Formula & Symmetry & System & Functional & WF [eV] \\
\hline
Zn11InGa & C2/m & (10-1) surface & ML-r²SCAN & 4.2 \\
orthorhombic At1 Br2 Zr1 (100) surface & Ama2 & - & ML-r2SCAN+rVV10 & 4.3 \\
orthorhombic Ir2 P2 Si3 (001) surface & Cmcm & - & ML-r²SCAN & 4.9 \\
tetragonal Co1 Pt12 Rh3 (114) surface & P4/mmm & - & ML-r²SCAN & 5.5 \\
monoclinic Mn5 N4 Si5 Ta4 (201) surface & Cm & - & ML-r²SCAN & 4.3 \\
rhombohedral HgCr$_{2}$Se$_{4}$ (mercury chromium selenide) & R3m & (11-20)-oriented surface & ML-r²SCAN & 5.2 \\
orthorhombic Bi1 Ru1 (131) surface & Cmcm & - & ML-r²SCAN & 4.2 \\
tetragonal Ga1 Ru2 Sc3 (103) surface & P4/mmm & - & ML-r²SCAN & 4.0 \\
La2IrIn8 & P4/mmm & (104) surface & ML-r²SCAN & 3.8 \\
triclinic Ni2 S9 V4 (100) surface & P-1 & - & ML-r²SCAN & 5.6 \\
monoclinic Al1 Nb1 O1 (11-2) surface & C2/m & - & ML-r²SCAN & 3.9 \\
tetragonal Nb$_{3}$Ge (niobium-germanium) & P4$_{2}$/n & (101)-oriented surface & ML-r2SCAN+rVV10 & 4.1 \\
orthorhombic Co2 Ge1 La2 (010) surface & Cmcm & - & ML-r²SCAN & 2.2 \\
CaPtMn & Pnma & (101) surface & ML-r²SCAN & 2.8 \\
monoclinic Ni1 Pt3 (100) surface & C2/m & - & ML-PBEsol & 5.5 \\
monoclinic O7 Ru1 Ti2 (112) surface & P2$_{1}$/c & - & ML-r²SCAN & 6.6 \\